These calculated values have been blurred a little, so none is exact

| Compound | Space group | Case | Functional | Remark | Result |
|---|---|---|---|---|---|
| theta-aluminium oxide | - | (F$_{O}$–V$_{Al}$) defect complex | approximate hybrid DFT (HSE06) | - | (1−/2−) thermodynamic transition level above the valence band edge 1.35 eV |
| hexagonal lanthanum(III) oxide | P$\bar{3}$m1, No. 164 | (Al$_{La}$–O$_{i}$) defect complex | approximate hybrid DFT (HSE06) | the host may rearrange around Al_La–O_i(+2) | (2+/1+) thermodynamic transition level above the valence band edge 0.9 eV |
| zincblende SiGe | - | (V$_{Si}$–F$_{i}$) defect complex, ordered alloy | approximate hybrid DFT (HSE06) | v_Si–F_i(0) can rearrange into a lower defect; v_Si–F_i(-1) can rearrange into a lower defect | (0/1−) thermodynamic transition level above the valence band edge 0.61 eV |
| bromellite (beryllia) | - | B$_{Be}$ | approximate hybrid DFT (HSE06) | - | (1+/1−) thermodynamic transition level above the valence band edge 7.97 eV |
| diamond cubic silicon | - | (Pt$_{Si}$–Na$_{i}$) defect complex | approximate hybrid DFT (HSE06) | - | (2+/1+) thermodynamic transition level above the valence band edge -0.07 eV |
| wurtzite gallium(III) nitride | - | (As$_{N}$–Cd$_{Ga}$) defect complex | approximate hybrid DFT (HSE06) | As_N–Cd_Ga(+3) can rearrange into a lower defect; As_N–Cd_Ga can rearrange into a lower defect | (3+/1+) thermodynamic transition level above the valence band edge 0.39 eV |
| boron nitride | F$\bar{4}$3m, No. 216 | (Mg$_{B}$–Si$_{B}$) defect complex | approximate hybrid DFT (HSE06) | at or just beyond a band edge in HSE06 | (0/2−) thermodynamic transition level above the valence band edge 6.05 eV |
| monoclinic zirconium oxide | P2$_{1}$/c, No. 14 | (Al$_{Zr}$–V$_{O}$) defect complex | approximate hybrid DFT (HSE06) | - | (1+/0) thermodynamic transition level above the valence band edge 4.23 eV |
| zincblende gallium(III) arsenide | - | (Mg$_{Ga}$–O$_{As}$) defect complex | approximate hybrid DFT (HSE06) | - | (0/1−) thermodynamic transition level above the valence band edge 1.84 eV |
| IGZO | P2/m, No. 10 | (F$_{O}$–F$_{i}$) defect complex, ordered alloy | approximate hybrid DFT (HSE06) | - | (2+/1+) thermodynamic transition level above the valence band edge 0.41 eV |
| anatase (titania) | - | (Y$_{Ti}$–V$_{O}$) defect complex | approximate hybrid DFT (HSE06) | Y_Ti–v_O(+1) is lower with its parts further apart | (2+/1+) thermodynamic transition level above the valence band edge 1.02 eV |
| disilicon dinitride oxide | Cmc2$_{1}$, No. 36 | (N$_{O}$–V$_{O}$) defect complex | approximate hybrid DFT (HSE06) | - | (0/1−) thermodynamic transition level above the valence band edge 2.02 eV |
| rhombohedral LaAlO3 | R-3c | La vacancy | approximate hybrid DFT (HSE06) | - | (0/1−) thermodynamic transition level above the valence band edge 0.17 eV |
| HfO2 | Pca21 | Sr on Hf's site next to Y on Hf's site | approximate hybrid DFT (HSE06) | the host may rearrange around Sr_Hf–Y_Hf(+1) | (1+/0) thermodynamic transition level above the valence band edge 0.6 eV |
| 4H-silicon carbide | - | (Ti$_{Si}$–C$_{i}$) defect complex | approximate hybrid DFT (HSE06) | - | (0/1−) thermodynamic transition level above the valence band edge 2.66 eV |
| zinc-blende AlAs | F-43m | O on As's site next to a vacancy of As | approximate hybrid DFT (HSE06) | the host may rearrange around O_As–v_As(-1); O_As–v_As(-2) can rearrange into a lower defect; O_As–v_As can rearrange into a lower defect; at or just beyond a band edge in HSE06 | (1−/2−) thermodynamic transition level above the valence band edge 2.32 eV |
| magnesia | Fm$\bar{3}$m, No. 225 | (Ga$_{Mg}$–Na$_{Mg}$) defect complex | approximate hybrid DFT (HSE06) | - | (0/2−) thermodynamic transition level above the valence band edge 6.3 eV |
| HfSiO4 | I41/amd | B on Si's site next to La on Hf's site | approximate hybrid DFT (HSE06) | - | (1−/2−) thermodynamic transition level above the valence band edge 1.71 eV |
| α-quartz SiO2 | P3221 | O vacancy | approximate hybrid DFT (HSE06) | at or just beyond a band edge in HSE06 | (1−/2−) thermodynamic transition level above the valence band edge 7.52 eV |